- HfO2 (P2_1/c), aluminum-for-hafnium substitution (Al_Hf), in the growth limit that most favours this defect: ML-r2SCAN with HSE06 band edges (remark: further charges may be stable) defect formation energy at mid-gap 1.1 eV
- Ba3PtZrS6 (Cc), potassium-for-barium substitution (K_Ba): an ML model of the study of a defect (r2SCAN, against HSE06's band edges, with one trapped carrier's self-interaction removed) (remark: further charges may be stable) energy of formation of the defect with the Fermi energy at the gap centre, in the growth limit that favours it 0.0 eV
- ordered Ga0.75Al0.25N (Pm), cobalt-for-aluminum substitution (Co_Al): an ML model of the study of a defect (r2SCAN, against HSE06's band edges, with one trapped carrier's self-interaction removed) (remark: further charges may be stable) energy of formation of the defect with the Fermi energy at the gap centre, in the growth limit that favours it 2.5 eV
- YCu3Sc2S6 (Pnma), interstitial S, in the growth that favours it most: ML-r2SCAN with HSE06 band edges (remark: further charges may be stable) defect formation energy at mid-gap 1.5 eV
- Ca4LaO(BO3)3 (Cm), Ba on Ca's site, in the growth that favours it most: ML-r2SCAN with HSE06 band edges (remark: further charges may be stable) defect formation energy at mid-gap 0.7 eV
- Sb2O3 (Pccn), tin-for-antimony substitution (Sn_Sb), in the growth limit that most favours this defect: ML-r2SCAN with HSE06 band edges (remark: further charges may be stable) defect formation energy at mid-gap 0.9 eV
- Tm2S3 (I41/amd), Fe on Tm's site, in the growth that favours it most: ML-r2SCAN with HSE06 band edges (remark: further charges may be stable) defect formation energy at mid-gap 1.2 eV
- PdHfF6 (P-31c), silicon-for-hafnium substitution (Si_Hf), in the growth limit that most favours this defect: ML-r2SCAN with HSE06 band edges (remark: further charges may be stable) defect formation energy at mid-gap 1.2 eV